Estimates, from a fitted model

For each compound: ML-estimated melting point [K]; ML-estimated average atomic volume [Å³]; ML-estimated formation energy [eV/at.]; ML-estimated Debye temperature θ_D [kelvin]; ML-estimated bulk modulus [GPa]
Fe5Lu3O12 is 1914 11.62 -2.56 490 163
YbFe3 is 1439 15.06 -0.05 290 105
MnPdSi is 1324 14.27 -0.51 340 120
Ce0.73Zr0.27O2 (Fm-3m) is 2721 12.97 -3.77 460 199
NiTeMoO6 is 1094 12.79 -1.53 340 66
terbium pentaphosphide (TbP5) is 1330 20.2 -0.65 370 63
Eu2HfS4 is 1902 23.9 -2.20 260 66
PrCd4AgAs4 is 1231 23.6 -0.47 220 60
Y2TaCl11 is 701 27.5 -2.08 180 15.4
Cs1.84Rb0.16 is 311 109.1 -0.10 42 2.12
HBa4(BN2)3 is 1376 17.13 -1.16 270 61
HoPt (Pm-3m) is 2259 21.0 -1.17 210 120
BaTi0.95Zr0.05O3 is 1871 12.92 -3.46 410 122
RbCoBr3 is 777 29.5 -1.28 140 16.8
Al4Lu2Pb4S13 (Pbam) is 1232 23.5 -1.21 220 41.1
rubidium hydrosulfide (RbSH) is 591 25.3 -0.90 170 14.0
SnSbAg is 636 24.8 -0.03 150 55
Sr3SiCl2 is 1420 31.2 -1.69 260 31.0
Ba2Al6WO14 is 1913 13.83 -3.26 470 109
Na7Tl13 is 599 27.7 -0.13 120 25.8
Y26Ru8Ga9 is 1284 24.4 -0.53 260 72
RbY is 820 56.4 0.12 110 8.7
MgGe2 is 896 21.4 -0.12 300 54
I2O7 is 465 14.39 -0.14 270 28.2
NdTl3Br6 is 747 33.4 -1.41 120 19.7
Tb3Sc2 is 1492 29.2 -0.09 200 44.4
Rb3GdI6 is 881 47.9 -1.68 110 11.5
MnGaSbTe4 is 926 30.3 -0.36 170 29.8
Ta2N0.046C0.874 is 3349 13.77 -0.66 410 273
IrPd is 2052 14.26 0.07 360 266
EuMg2Cl6 is 935 25.0 -2.38 240 26.9
AgBi(AsSe3)2 is 799 25.1 -0.17 170 35.6